Estimated by a model fitted to DFT

| Compound | Symmetry | System | Theory | Result |
|---|---|---|---|---|
| C | Fd-3m | boron–chlorine complex (B_C–Cl_i) | ML-estimated HSE06 | binding energy (positive if they attract) (Fermi level at the valence band's top) 2.04 eV |
| Ge | - | fluorine–tin complex (F_Ge–Sn_Ge) | estimated HSE06 | binding energy (positive if they attract) (F_Ge(0) + Sn_Ge(0) → F_Ge–Sn_Ge(0)) 0.73 eV |
| Si | - | vacancy–sodium complex (V_Si–Na_i) | estimated HSE06 | binding energy (positive if they attract) (v_Si(-2) + Na_i(+1) + e⁻ → v_Si–Na_i(-2)) 1.46 eV |
| wurtzite ZnO | P63mc | N on O's site next to Ta on Zn's site | surrogate HSE06 | binding energy (positive if they attract) (between neutral defects) 2.43 eV |